ML-r2SCAN with HSE06 band edges gives ZrOs$_{2}$/CdSe (10-10) (remark: this method failed a lab check) an electron barrier of -0.22 eV.